ML estimates for possibly hypothetical materials

Within ML-r2SCAN meta-GGA, a neutral Cs vacancy defect in CsFeO$_{2}$ [Cmce] (Cs-rich) is found to have a formation energy of 3.8 eV.
Na$_{9}$SbRu$_{2}$O$_{9}$ [P-1] was studied in ML-r2SCAN meta-GGA, where its mean linear thermal expansion at 300 K equals 19 ppm/K.
Within ML-HSE06 hybrid DFT, NaIr(SO$_{4}$)$_{2}$ [R-3] is found to have a predicted band gap of 4.6 eV.
YScO3/NaSbO3 on LSAT(001) was studied in an ML model of a dielectric-dependent hybrid + SOC (remark: this method failed a lab check), where its hole barrier from the first layer into the second equals 0.9 eV.